| crystal | space group | system | functional | remark | result |
|---|---|---|---|---|---|
| crystalline Ta3MoC4 on amorphous HfO2 | - | - | ML-r²SCAN | a learned potential made the glass; this method failed a lab check | metal gate effective work function 4.05 eV |
| strontium calcium zinc phosphide (SrCaZnP2) | Cmc21 | substitutional Co on the Zn site (Co_{Zn}) | ML-r2SCAN with HSE06 band edges | further charges may be stable | charge-state transition level (+/0) referenced to the VBM 0.05 eV |
| glassy Si-La-O-N (cation ratio Si:La = 63:37, N/(N+O) = 0.26) | - | - | ML-HSE06 | a learned potential made the glass | predicted band gap including tail states 4.46 eV |
| a-Y–Cu (65 at.% Y and 35 at.% Cu) | - | - | ML-r²SCAN | a learned potential made the glass | ΔE_form -0.07 eV/atom |
| sodium bismuth chloride (NaBi2Cl7) | C2/m | - | ML-HSE06 | - | electronic contribution to the dielectric constant 3.64 |
| zirconium niobium nitride (Zr5Nb4N) | Immm | - | ML-r²SCAN | - | plasma energy 3.92 eV |
| manganese titanium oxide (Mn3TiO8) | Pm | (10-1)-oriented surface, from the bulk band edges | ML-r2SCAN+U | - | ionization energy 7.73 eV |
| CuScGeSe3 | Cmcm | (010) surface | ML-r²SCAN | - | ionization energy 4.79 eV |
| ErMg(110)/SrBi2O4(100) interface | - | - | ML-r2SCAN+rVV10 with HSE06 band edges | this method failed a lab check; 4f levels left out | ΦBn 0.21 eV |
| glassy Hf-Al-In-Si-O-N (cation ratio Hf:Al:In:Si = 79:9:6:6, N/(N+O) = 0.28) | - | - | ML-r2SCAN+rVV10 | a learned potential made the glass | ΔE_form -2.96 eV/atom |
| Y3GdSe4I4 | Cmm2 | - | ML-HSE06 | - | predicted electronic band gap 3.03 eV |
| Bi3GaMg8Na4Te16 | Pnma | - | ML-r2SCAN+rVV10 | - | electron effective mass m* 0.56 mₑ |
| InSb(110)/YCrO3(001) heterointerface | - | - | ML-r2SCAN+rVV10 with HSE06 band edges | - | valence band offset ΔEv (positive if lower in the substrate) 2.13 eV |
| junction between In0.375Al0.0625Ga0.5625As0.1875P0.0625Sb0.75 and In0.375Al0.625As0.5Sb0.5 on a (001) In0.625Al0.375As substrate | - | - | ML-HSE06 + spin-orbit coupling | this method failed a lab check | valence band offset ΔEv (positive if lower in the second layer) 0.48 eV |
| thallium triborate | C2/c | substitutional N on the O site (N_{O}) | an ML model of the study of a defect (r2SCAN, against HSE06's band edges) | further charges may be stable | ΔHf of the defect at EF = E_VBM + Eg/2 in its most favorable growth limit 1.79 eV |
| Nb2O5(100)/InGaSb2(001) [zincblende (100)] heterointerface | - | - | ML-r2SCAN+rVV10 with HSE06 band edges | - | valence band offset ΔEv (positive if lower in the substrate) -4.09 eV |
| CdZr on amorphous HfSiO4 | - | - | ML-r²SCAN | a learned potential made the glass; this method failed a lab check | metal gate effective work function 3.89 eV |
| LiNaB3H11 | Fmm2 | (113)-oriented surface | ML-r²SCAN | - | ionization energy 7.77 eV |
| glassy InHfTaOx (In:Hf:Ta = 65:26:9) | - | - | ML-r2SCAN+rVV10 | a learned potential made the glass | ΔE_form -2.47 eV/atom |
| titanium vanadium nitride (Ti7V6N12) | R-3 | (01-12)-oriented surface | ML-r²SCAN | - | surface energy per unit area 1.63 J/m² |
| GaAs0.375Sb0.625/MgS on GaAs(110) | - | - | ML-HSE06 + spin-orbit coupling | this method failed a lab check | valence band offset ΔEv (positive if lower in the second layer) 2.54 eV |
| zinc indium gallium sulfide (ZnInGaS4) | Cmcm | neutral Zn vacancy (V_{Zn}), zinc-rich environment | ML-r²SCAN | - | energy of formation 3.77 eV |
| SrCuScTeS2 | Cmcm | - | ML-r²SCAN | - | electronic contribution to the dielectric constant 7.59 |
| Ca2P2S6 | P21/c | substitutional F on the S site (F_{S}), Δμ at the growth limit of lowest defect ΔHf | ML-r2SCAN with HSE06 band edges | further charges may be stable | formation energy with the Fermi level at midgap 1.40 eV |
| TiPt3Zn2 intermetallic | P4/mmm | - | ML-r²SCAN | - | plasma energy 5.26 eV |
| NbO(110)/Cu2SiSe3(010) interface | - | - | ML-r2SCAN+rVV10 with HSE06 band edges | this method failed a lab check | ΦBn 0.59 eV |
| magnesium nickel telluride (Mg4NiTe4) | R3m | Te on the Mg site (Te_{Mg}) | ML-r2SCAN with HSE06 band edges | further charges may be stable | charge-state transition level (0/-) referenced to the VBM 0.92 eV |
| ZrIr3(111) with a MgCl2(0001) overlayer | - | - | ML-r2SCAN+rVV10 | this method failed a lab check | work of separation (WoS) 0.43 J/m² |
| Ni3Fe2NdH2O10 | P213 | - | ML-r2SCAN+U | - | compression modulus 155 GPa |
| RbCl(100)/BP(110) heterointerface | - | - | ML-r2SCAN+rVV10 with HSE06 band edges | - | valence band offset ΔEv (positive if lower in the substrate) -1.14 eV |
| P-421c Pd4Se(100) on F-43m CdSe(110) | - | - | ML-r2SCAN+rVV10 | this method failed a lab check | work of separation (WoS) 1.70 J/m² |
| 2L-AuI | - | - | ML-r2SCAN+rVV10 | this method failed a lab check | reversible work of separation per unit interface area 0.262 J/m² |